Approximate values: calculated results with some random noise added.

Evaluating the migration energy in the (0 0 1) plane for calcium diffusing interstitially in bulk 2H-tungsten disulphide (P63/mmc, hexagonal, +2 charge state) (remark: r2SCAN's barrier changed by -0.29 eV from the smaller supercell to the larger, so it may not be converged in the cell's size) with approximate HSE06 hybrid DFT gives about 1.75 eV.
Estimated pair binding energy (isolated defects minus complex) for neutral pair from neutral constituents for a nitrogen–silicon defect pair (N_O–Si_Y) in cubic yttria (approximate HSE06 hybrid DFT): about 3.3 eV.
With approximate r2SCAN meta-GGA, the W_sep (unrelaxed) for crystalline Nb3Ir on amorphous Al2O3 with 4.5 O/nm² between them (remark: a learned potential made the glass) is 2.47 J/m2.
For the AlAs0.3125P0.6875/In0.4375Ga0.5625P heterojunction on a (001) GaAs substrate, the band offset CBM(In0.4375Ga0.5625P) − CBM(AlAs0.3125P0.6875) at the approximate HSE06 + SOC level of theory is 0.40 eV.
Q: What is the approximate r²SCAN with HSE06 band edges electron Schottky barrier for the BAs(001)/Lu interface (remark: this method failed a lab check: a barrier's change between two contacts on one III–V crystal; this method failed a lab check: a barrier's change between two nitrides or other such compounds on Si or Ge)? A: 1.06 eV.
For vacancy-assisted diffusion of substitutional aluminum on magnesium sites in rock-salt magnesia (Fm-3m, cubic, -1 charge state), the three-dimensional migration energy expected from approximate HSE06 hybrid DFT is about 1.93 eV.
